Estimates, from a fitted model

# ML-estimated formation enthalpy [eV per atom]; ML-estimated volume per atom [Å³]
Lu-Sn compound LuSn: -0.73 25.4
lead zinc oxide PbZn2O4 (P-1): -1.4 12.31
Ti6N5O: -2.0 9.73
potassium aluminum hydride KAlH2: -0.18 18.71
Ti-Nb-Zn compound TiNb2Zn8: -0.23 15.32
O7Pr2Pt2: -2.2 12.84
potassium ruthenium chloride K3Ru2Cl9: -1.4 25.5
BaMnO4Rb: -2.3 17.46
chromium gallium oxide Cr1.7Ga0.3O3: -2.4 9.76
ScS3: -1.5 19.56
Ag3I7: -0.17 35.6
Tb3La5O12: -3.8 16.31
V2Sn4O9: -2.0 14.70
barium lutetium beryllium oxide BaLu2BeO5: -3.5 12.71
Hf-Pt compound HfPt2: -1.1 16.83
Na2S4O13 (Pc): -1.6 13.91